Estimated by a model fitted to DFT

ML-predicted HSE06 run on β-Si3N4, complex of substitutional Na on the Si site and the Ge_Si substitutional defect at nearest-neighbour separation finished: binding energy (positive if they attract) (Ge_Si(0) + Na_Si(-2) → Ge_Si–Na_Si(-2)) = 0.07 eV